Lu2ScAlO6 in P21/c, O vacancy by ML-DD-RSH-CAM (remark: further charges may be stable) => transition level above valence band (+1/0) 5.02 eV
HgO/CdxZn1−xO (x = 0.25) grown on In0.25Ga0.75N(0001) by ML-HSE06+SOC (remark: this method failed a lab check) => hole barrier from the first layer into the second 0.24 eV
1L-MoSi2N4 in contact with Ni(100) by ML-r²SCAN+rVV10 => unrelaxed work of separation 0.80 J/m²
Ca5As4O15 in P-3c1, trigonal by ML-r2SCAN => electronic permittivity 3.47
MnCrAgF6 in P42/mnm, tetragonal by ML-r²SCAN+U => bulk modulus 76 GPa
crystalline AlC/amorphous ZrO2 interface by ML-r2SCAN (remark: a learned potential made the glass; this method failed a lab check) => effective work function 3.65 eV
Mg4Hg3Sb2Se8O4 in C2/c, monoclinic by ML-r2SCAN => mean electron mass 0.207 electron masses
FeIn3Al8Sb12 in P1, triclinic, (101) facet by ML-r²SCAN+rVV10 => surface energy 0.76 J/m²
ordered Zr1.5Hf0.5Pd in P4mm, tetragonal by ML-r2SCAN => estimated band gap 0.00 eV
HoMg(110) (Pm-3m) covered by MnGa(001) (P4/mmm), coincidence cell 2 by ML-r²SCAN+rVV10 (remark: this method failed a lab check) => work of separation 2.98 J/m²
1L-Bi2Te3 in contact with CoSi2(111) by ML-r²SCAN+rVV10 => unrelaxed work of separation 0.63 J/m²
a-Si0.84Mg0.1Ti0.06Ox by ML-HSE06 (remark: a learned potential made the glass) => estimated gap with tail states 4.70 eV
CaSc4Si2O11 in Cc, monoclinic by ML-r2SCAN => hole mass 5.8 m_e
ZnMnFe4S8 in C2/c, monoclinic by ML-HSE06 => electronic permittivity 7.66
nitrogen in Fm-3m, cubic, N diffusion via vacancies, path: the easiest by ML-r²SCAN+rVV10 on a learned potential's paths => migration barrier 0.58 eV
lanthanum vanadate in I41/amd, tetragonal, neutral La vacancy, La-rich by ML-r2SCAN => defect formation energy 15.47 eV
zirconium monosilicide in Pnma, orthorhombic, (210) facet by ML-r2SCAN => surface energy 1.58 J/m²
bismuth oxytelluride in I4/mmm, tetragonal, Bi diffusion via vacancies, ion charge: 3, path: the easiest by ML-r²SCAN on a learned potential's paths => migration barrier 2.31 eV
nickel molybdate in P2/c, monoclinic, (Ni_Mo + Mo_Ni) defect complex, charge: 0 by ML-r2SCAN => energy to exchange two nearby atoms 3.62 eV
Sr6Sn2NF in Fm-3m, cubic by ML-r²SCAN+rVV10 => energy of formation -1.38 eV per atom
LaY3S6 in P21/m, monoclinic, (30-1) facet, from the bulk band edges by ML-r2SCAN => ionization potential 6.37 eV
InAl2P3 in Cc, monoclinic, substitutional Si impurity at the In site by ML-HSE06 (remark: further charges may be stable) => transition level above valence band (+1/0) 2.30 eV
C12H18IN in P21, monoclinic by ML-r²SCAN+rVV10 => hole mass 9.0 m_e
Ca3Zn4Si4Au in P4/mmm, tetragonal by ML-r2SCAN (remark: without LO-TO splitting) => top optical phonon 357 cm⁻¹